ML estimates for possibly hypothetical materials (not simulated directly):

compound	symmetry	case	method	remark	result
monoclinic As2Hf6S	C2/m, monoclinic	-	ML-r2SCAN meta-GGA	-	formation energy from the elements -0.9 eV atom⁻¹
monoclinic CuSe2Te2	Pm, monoclinic	-	ML-r2SCAN+rVV10	without LO-TO splitting	ω_max(Γ) 222 cm^-1
La2AgAu2	P4/mbm	(100) surface	ML-r2SCAN meta-GGA	-	surface formation energy 1.0 J/m^2
zirconium silicon sulfide/1L platinum disulfide contact	-	-	ML-r2SCAN+rVV10	-	work of separation without relaxation 0.3 J/m^2